Estimates, from a fitted model

Columns: ML-estimated optical dielectric constant; ML-estimated melting temperature [kelvins]; ML-estimated ΔH_f [eV per atom]; ML-estimated volume per atom [Å^3]
HfS$_{0.15}$Se$_{1.85}$: 9, 1640, -1.50, 24.7
CdGeMn2Te4 (space group I-42m): 10, 1004, -0.36, 30.5
hexagonal Mn$_{0.98}$Li$_{0.02}$S (space group P6$_{3}$/mmc): 7.2, 1736, -1.06, 18.14
Yb$_{2}$Ga$_{3}$As$_{3}$P$_{2}$: 12, 1411, -0.84, 21.6
orthorhombic CaO$_{2}$ (calcium peroxide) (space group Pbcn): 3.0, 1599, -2.27, 12.35
Sm$_{3}$InCoS$_{7}$: 6.2, 1580, -1.70, 21.7
LuBr$_{3}$ (lutetium(III) bromide): 3.4, 1227, -2.12, 33.2
orthorhombic Nd$_{2}$SiB$_{2}$O$_{8}$ (space group Pbcn): 3.4, 1704, -3.37, 11.03
KYTe$_{3}$O$_{8}$: 3.8, 1137, -1.87, 16.97
Ga1.4Sb0.6Te0.3: 15, 851, -0.25, 26.8
AgFeF$_{4}$: 2.7, 884, -2.10, 13.30
Fe0.59Cu0.41Cr2S4: 12, 1497, -0.81, 17.35
KFeMo$_{2}$O$_{8}$: 3.7, 1223, -1.98, 16.38
YSrPO: 6.2, 2180, -2.56, 20.8
Mg0.33Nb1.67O6.39Pb1.83: 5.7, 1419, -2.32, 13.89
Zr0.75C0.25Br3.23: 4.0, 572, -1.34, 32.3
CaCs$_{4}$As$_{2}$: 6.1, 880, -0.66, 42.9
ScBr$_{3}$ (scandium tribromide): 3.8, 1009, -1.99, 30.5
rhombohedral NiC$_{0.96}$Sn$_{0.04}$O$_{3}$ (space group R$\bar{3}$c): 3.4, 1403, -1.49, 9.11
hexagonal Zn$_{0.0039}$Ga$_{0.23}$In$_{0.1261}$Al$_{0.64}$N (space group P6$_{3}$mc): 4.5, 2189, -1.21, 11.26
TlCoF3: 3.1, 1097, -2.13, 14.18
Ru$_{2}$GeS$_{4}$: 14, 1394, -0.48, 17.41
cubic SiV$_{4}$S$_{8}$ (space group F$\bar{4}$3m): 11, 1647, -1.06, 17.26
RhC$_{3}$S$_{3}$: 6.1, 694, 0.09, 19.73